compound, space group, theory, intrinsic resistivity at 300 K [micro-ohm cm]
LiMo2C3, P-3m1, ML-r²SCAN, 76
YMn7Co16Al8, I4mm, ML-r²SCAN, 37.8
Ni3Pt4In, I4/mmm, ML-GGA-PBEsol, 13.1
Co2Si-type Ni2Ge, -, ML-r²SCAN, 21.1